{"compound": "La7IrPt4", "space_group": "Cm, No. 8", "method": "ML-r2SCAN", "ħω_p (intraband, unscreened) [eV]": 2.52}
{"compound": "NaTa2Sb", "space_group": "P4/nmm, No. 129", "method": "ML-r²SCAN+rVV10", "ħω_p (intraband, unscreened) [eV]": 2.99}